Machine-learning estimates, not calculations

Calculations on P in place of one In atom beside Mo in place of one In atom in bixbyite In2O3 in Ia-3 with ML-HSE06 yield a binding energy (positive if they attract) (between neutral defects) of 0.44 eV.